Formula; Space group; Case; Functional; Remark; Result
crystalline Zr₃BiN₄/HfO₂; -; -; ML-r²SCAN; a learned potential made the glass; unrelaxed work of separation 1.77 J/m²
monoclinic Ho₃LiGe₂O₈F₂; C2/c, monoclinic; yttrium substitutional on holmium (Y(Ho)), growth conditions most conducive to defect formation; ML-r2SCAN with HSE06 band edges; further charges may be stable; formation energy with Fermi level in mid gap 0.00 eV
fcc Pd (111) on top of cubic KBr (100); -; -; ML-r2SCAN+rVV10 with HSE06 band edges; this method failed a lab check; electron barrier 2.26 eV
hexagonal BiFeSr; P6₃/mmc, hexagonal; -; ML-r²SCAN; -; plasma frequency 1.18 eV